Task: estimate the ML-r²SCAN result for O dissolved in Pd at 450 K.
Answer: Gibbs free energy of grain boundary segregation -0.60 eV

Task: estimate the ML-r²SCAN result for an amorphous SiO₂–HfO₂ dielectric stack incorporating a layer of B–Hg–O with cation fractions of 75% B and 25% Hg (remark: a learned potential made the glass; this method failed a lab check; the HfO2 is largely crystalline).
Answer: threshold voltage shift -0.569 V

Task: estimate the ML-r²SCAN result for Ca3Al2As4 (space group Pnnm) (remark: without LO-TO splitting).
Answer: highest Γ-point phonon frequency 366 cm^-1

Task: estimate the ML-r2SCAN+rVV10 result for La4RhSe2 (space group Cmcm).
Answer: ΔEf -1.51 eV atom⁻¹

Q: What does ML-r2SCANh give for KCoCrSe3 (space group P21/m)?
A: The low-frequency dielectric constant is 11.2.

Q: What does ML-r²SCAN give for Au₃Pt₂Zn (space group Cmmm, No. 65)?
A: The free-carrier plasma frequency is 6.25 eV.

Q: What does ML-PBEsol give for Ba₅SrCu₃Ag₂ (space group P4mm, No. 99)?
A: The bulk modulus B is 21.4 GPa.

Task: estimate the ML-r²SCAN result for an amorphous SiO₂–HfO₂ dielectric stack incorporating a layer of Sc–Ga–O with cation fractions of 75% Sc and 25% Ga (remark: a learned potential made the glass; this method failed a lab check; the HfO2 is largely crystalline).
Answer: threshold voltage shift -0.092 V

Q: What does ML-r²SCAN give for Ga in Ag at 450 K?
A: The Gibbs free energy of grain boundary segregation is -0.19 eV.

Task: estimate the ML-r2SCAN+U and HSE06 result for Ra₁₂Ti₃NiO₂₄ (space group Pm, No. 6).
Answer: low-frequency dielectric constant 19.9

Task: estimate the ML-r²SCAN result for crystalline PdW on amorphous HfO2 (remark: a learned potential made the glass).
Answer: ideal work of separation with unrelaxed surfaces 2.41 J m-2

Q: What does ML-r²SCAN give for NaC₆ (space group P6̄m2, No. 187)?
A: The modulus of rigidity (G) is 90 GPa.

Q: What does ML-r²SCAN give for Ag₄LiCu₄ (space group I4/mmm, No. 139)?
A: The free-carrier plasma frequency is 7.67 eV.

Task: estimate the ML-BEEF-vdW, on RPBE's structures result for HfTa₄Nb₄Re₆(21̄1̄6) (space group R3̄, No. 148).
Answer: E_ads of CO (BEEF-vdW) -2.46 eV

Task: estimate the ML-r2SCAN+rVV10 result for MgH2 (space group P-3m1).
Answer: mh 0.99 m0

Q: What does ML-r²SCAN give for amorphous Al53Si39Sc8 oxide (remark: a learned potential made the glass)?
A: The ΔE_form is -3.07 eV atom⁻¹.

Task: estimate the ML-r²SCAN result for DyNiSn₄ (space group P3̄m1, No. 164).
Answer: free-carrier plasma frequency 4.41 eV

Q: What does ML-r2SCAN+rVV10 give for Cs₃Na₂H₅ (space group C2/m, No. 12)?
A: The ΔEf is -0.26 eV atom⁻¹.

Q: What does ML-r2SCAN with HSE06 band edges give for ScSe on a diamond (001) substrate (remark: this method failed a lab check)?
A: The Schottky barrier to the conduction band is 4.39 eV.

Task: estimate the ML-r²SCAN result for Ti on a c-BN (110) substrate.
Answer: interface energy E_int 0.87 J m-2

Q: What does ML-r2SCAN on a learned potential's paths give for Se migration by the vacancy mechanism in Zr6AuSe2 (space group P-62m) (path: the easiest)?
A: The migration energy ΔEm is 1.76 eV.

Task: estimate the ML-r²SCAN result for Fe₇Ni (space group Im3̄m, No. 229) (remark: without LO-TO splitting).
Answer: highest Γ-point phonon frequency 313 cm^-1

Task: estimate the ML-r2SCAN+rVV10 result for a-In₂₆.₆Sn₈.₆Zn₃.₉O₆₀.₉ (remark: a learned potential made the glass).
Answer: per-atom formation energy -1.75 eV atom⁻¹

Q: What does ML-r²SCAN give for SrAuIn3 (space group I4mm)?
A: The ΔEf is -0.56 eV atom⁻¹.